Surrogate-model predictions

We ran ML-estimated r2SCAN+rVV10 on a film of hexagonal WC(11-20) on C40 TaGe<sub>2</sub>(10-10) and found that its W<sub>sep</sub> is 4.27 J m⁻².

When a film of hexagonal Sm(0001) on rhombohedral LaCuO<sub>2</sub>(01-12) is calculated with ML-estimated r2SCAN+rVV10 (remark: this method failed a lab check: work of separation), the W<sub>sep</sub> is 1.65 J m⁻².

When P-3m1 Co2AlSi2(0001) on I4/m Ti4O5(100) is calculated with ML-estimated r2SCAN+rVV10, the W<sub>sep</sub> is 2.52 J m⁻².

We ran ML-estimated r2SCAN+rVV10 on a film of cubic SrTl(110) on hexagonal NbAu<sub>2</sub>(11-20) and found that its W<sub>sep</sub> is 2.36 J m⁻².

When CuAu(101) deposited on TaN-terminated TaN(0001) (ε-TaN type) is calculated with ML-estimated r2SCAN+rVV10 (remark: this method has passed no lab check, and failed one on pairs that react), the W<sub>sep</sub> is 1.94 J m⁻².

We ran ML-estimated r2SCAN+rVV10 on Fm-3m KH(100) on Pnma YScO3(001) and found that its W<sub>sep</sub> is 0.64 J m⁻².

When a film of cubic LuMg(100) on hcp Er(0001) is calculated with ML-estimated r2SCAN+rVV10, the W<sub>sep</sub> is 2.32 J m⁻².

We ran ML-estimated r2SCAN+rVV10 on Fd-3m LaRh2(110) on Imm2 Cu2SnTe3(010) and found that its W<sub>sep</sub> is 1.91 J m⁻².

We ran ML-estimated r2SCAN+rVV10 on Ir(111) deposited on W-terminated CuAl2-type W<sub>2</sub>B(001) (remark: this method has passed no lab check, and failed one on pairs that react) and found that its W<sub>sep</sub> is 6.28 J m⁻².

When Ce(001) on Mo2C(110) (ζ-Fe2N structure) is calculated with ML-estimated r2SCAN+rVV10 (remark: this method has passed no lab check, and failed one on pairs that react), the W<sub>sep</sub> is 3.95 J m⁻².

We ran ML-estimated r2SCAN+rVV10 on a film of cubic ScSb(100) on cubic VN(100) and found that its W<sub>sep</sub> is 1.19 J m⁻².

When Co(0001) deposited on δ-MoN-type MoN(10−11) is calculated with ML-estimated r2SCAN+rVV10 (remark: this method has passed no lab check, and failed one on pairs that react), the W<sub>sep</sub> is 3.41 J m⁻².

When a film of zircon-type GdVO<sub>4</sub>(110) on orthorhombic MgSiN<sub>2</sub>(100) is calculated with ML-estimated r2SCAN+rVV10, the W<sub>sep</sub> is 1.46 J m⁻².

When a film of tetragonal Pt<sub>3</sub>Ge(101) on trigonal GeO<sub>2</sub>(10-10) is calculated with ML-estimated r2SCAN+rVV10 (remark: this method failed a lab check: work of separation), the W<sub>sep</sub> is 2.28 J m⁻².

When a film of orthorhombic PdSi(111) on tetragonal Sr<sub>4</sub>As<sub>2</sub>O(001) is calculated with ML-estimated r2SCAN+rVV10 (remark: this method failed a lab check: work of separation), the W<sub>sep</sub> is 1.3 J m⁻².

We ran ML-estimated r2SCAN+rVV10 on a film of orthorhombic Mo<sub>2</sub>C(101) on rhombohedral Ba<sub>2</sub>NF(01-12) (remark: this method failed a lab check: work of separation) and found that its W<sub>sep</sub> is 1.84 J m⁻².

When a film of tetragonal Hf<sub>5</sub>Te<sub>4</sub>(110) on cubic Si(100) is calculated with ML-estimated r2SCAN+rVV10 (remark: this method failed a lab check: work of separation), the W<sub>sep</sub> is 1.48 J m⁻².

We ran ML-estimated r2SCAN+rVV10 on a film of cubic TiW(110) [bcc (110)] on antiperovskite Sr<sub>3</sub>BiN(110) (remark: this method failed a lab check: work of separation) and found that its W<sub>sep</sub> is 1.03 J m⁻².

We ran ML-estimated r2SCAN+rVV10 on Pm-3m ZrRh3(111) on Cmc21 Ca3Ti2O7(110) (remark: this method failed a lab check: work of separation) and found that its W<sub>sep</sub> is 1.75 J m⁻².

When a film of tetragonal LaOF(101) on trigonal ThCu<sub>2</sub>P<sub>2</sub>(0001) is calculated with ML-estimated r2SCAN+rVV10, the W<sub>sep</sub> is 1.08 J m⁻².

We ran ML-estimated r2SCAN+rVV10 on a film of tetragonal W<sub>5</sub>Si<sub>3</sub>(110) on fcc Rh(100) and found that its W<sub>sep</sub> is 5.36 J m⁻².

We ran ML-estimated r2SCAN+rVV10 on a film of cubic MgAg(100) on rhombohedral AlF<sub>3</sub>(10-14) (remark: this method failed a lab check: work of separation) and found that its W<sub>sep</sub> is 0.76 J m⁻².

When a film of tetragonal CoSn<sub>2</sub>(110) on orthorhombic Cu<sub>3</sub>Sn(001) is calculated with ML-estimated r2SCAN+rVV10, the W<sub>sep</sub> is 1.89 J m⁻².

We ran ML-estimated r2SCAN+rVV10 on Im-3m W(110) on Pca21 HfO2(100) (remark: this method failed a lab check: work of separation) and found that its W<sub>sep</sub> is 2.18 J m⁻².